Estimated by a model fitted to DFT

wurtzite ZnO, complex of a Sb atom occupying a Zn site and interstitial H; ML-estimated HSE06; pair binding energy at total charge +2 -0.27 eV
HfZrO4 in Pc, nearest-neighbour pair of I occupying one O site and Ta at a site normally held by Zr, an ordered alloy; ML-HSE06; binding energy (positive if they attract) (Fermi level at the host's own trapped hole's level) -0.43 eV